Predictions of a model fitted to DFT for possibly hypothetical materials.

Formula & Symmetry & Theory & Specific surface energy [J m⁻²] \\
\hline
YIrAu (100) surface & No. 198 & ML-r2SCAN meta-GGA & 1.31 \\